Calculated results with some random noise added

β-Ga2O3, complex of a C_O substitution and a tin atom occupying a gallium site | approximate HSE06 | charge-neutral pair binding energy: 0.92 eV